Machine-learning estimates, not calculations

Ir (111)/B-ended ScB2 (0001)
functional: ML-r2SCAN+rVV10
remark: this method has passed no lab check, and failed one on pairs that react
work of separation: 5.22 J/m²